## Mg2MoN3 (space group C2/m), neutral N vacancy
ML-r²SCAN results
change of the net moment by a vacancy: 0.052 μB

## orthorhombic Cu17Mg7O24 (space group Pmm2)
ML-r2SCAN+U results
magnetisation: 0.000 T

## RbLiAu2S2 (space group Amm2)
ML-r2SCAN+rVV10 results
cohesive energy: 3.54 eV/atom

## Ag2MgSiSe3S (space group Cm)
ML-r2SCANh results
estimated least direct gap: 2.08 eV

## monoclinic Ti4Fe2Ag5 (space group P2/m)
ML-r²SCAN results
Young's modulus: 121 GPa

## hexagonal BeO(11-20) covered by cubic Si(110)
ML-r2SCAN+rVV10 with HSE06 band edges results
conduction offset (film less substrate): -4.08 eV

## orthorhombic YCoO3 (space group Pnma), at a temperature of 300 K
ML-r2SCAN+U results
four phonon percent of heat carrying phonons scattering: 4.42

## tetragonal ordered Mn3Sb0.5As0.5 (space group P4/mmm)
ML-r²SCAN results
elastic constant (C66): 53.6 GPa

## tetragonal Na2TlTaO4 (space group I-42m), at a temperature of 300 K
ML-r²SCAN results
median lifetime (heat carriers): 4.4 ps

## KRb2LiO2 (space group Pnnm)
ML-r2SCAN+SOC results
conduction spin splitting: 0.0 meV

## Mg2Cd2CoAg2SeS7 (space group P-1)
ML-r²SCAN results
distance to the next valence band of its spin: 0.110 eV

## triclinic Tl3Ga8Co21O48 (space group P-1)
ML-r2SCAN shifted to the HSE06 gap results
Abbe number: 12.1

## monoclinic ZnVSi2O6 (space group C2/c)
ML-r2SCAN+U results
hydrostatic bulk modulus: 108 GPa

## tetragonal BaMg2RhH8 (space group P4_2/mmc)
ML-r²SCAN results
interband ε2 (0.75 eV): 3.67

## trigonal CuBeBiSi2S7 (space group P3_1)
ML-r²SCAN results
estimated least direct gap: 1.69 eV

## hexagonal Y3NiSn5 (space group P-62m)
ML-r²SCAN results
unscreened plasma energy of free electrons: 3.98 eV